Surrogate-model predictions

[surrogate HSE06] 4H-SiC (P63mc), Ag on Si's site next to Zn on Si's site (remark: shallow levels aren't counted): -1/-2 charge-state transition energy above the VBM = 1.19 eV
[surrogate HSE06] monoclinic HfO2 (P21/c), Cu atom at an interstitial site beside a Se atom occupying an O site: binding energy (Fermi level at the host's own trapped hole's level) = -3.27 eV
[estimated HSE06] wurtzite GaN (P63mc), nearest-neighbour configuration of O substituting for N and substitutional Y on the Ga site: fixed-charge binding energy (q = +1) = 0.45 eV
[ML-estimated HSE06] α-Al2O3 (R-3c), nearest-neighbor pair of silicon at an oxygen site and niobium in place of one aluminum atom: binding energy of the pair in charge state 0 = 2.79 eV